Learned estimates of DFT results for real and hypothetical materials (not first-principles results):

When Pt(001) on Li-terminated LiAlO2(101) is calculated with ML-r2SCAN+rVV10 (remark: this method failed a lab check), the work of separation (WoS) is 0.95 J/m².
When a vacancy on the titanium sublattice (V_{Ti}) in Ti2GeO6 in Pbcn, #60 is calculated with ML-r2SCAN with HSE06 band edges (remark: further charges may be stable), the ε(+/0) − Ev is 1.33 eV.
When the (111) surface of KRb3Hf14Ti2O40 in I-42m is calculated with ML-r²SCAN, the surface energy per unit area is 0.91 J/m².
We ran ML-HSE06, on the structure from r2SCAN+U on NbO2I in Ama2 and found that its ε∞ is 5.73.
We ran ML-r²SCAN on the Ce2Co3Ir3B4(11-23) surface in P6/mmm, #191 and found that its surface energy per unit area is 2.23 J/m².
When the Y2Ir2Ga(010) surface in C2/c, #15 is calculated with ML-r²SCAN, the work function φ is 3.54 eV.
We ran ML-r²SCAN on Sr2Ga2Ge2O in P63/mmc, #194 (temperature: 300) and found that its r2SCAN-BTE orientationally averaged lattice thermal conductivity at room temperature in the isotopically pure limit is 6.3 W m-1 K-1.
When the RhZrAl6(201) surface in P4/mmm, #123 is calculated with ML-r²SCAN, the work function φ is 4.29 eV.
When Al on N's site in Tl8AsH32Br21N7Cl3 in P1 (in the growth that favours it most) is calculated with ML-r2SCAN with HSE06 band edges (remark: further charges may be stable), the energy of defect formation with the Fermi level at the gap centre is 3.32 eV.
We ran ML-r²SCAN on LaMn6Ge6 in Immm, #71 and found that its ħω_p is 2.19 eV.
When the Ga_Ru + Ru_Ga antisite pair in FeRu6Ga5 in Cmmm, #65 (charge: 0) is calculated with ML-r²SCAN, the swap energy ΔE_swap for two nearby atoms is 1.07 eV.
When the Ge/In0.1875Al0.8125As0.8125P0.1875 heterojunction, pseudomorphic on GaAs(110) is calculated with ML-HSE06 + spin-orbit coupling (remark: this method failed a lab check), the valence band discontinuity ΔEv (positive if higher in the first layer) is 1.11 eV.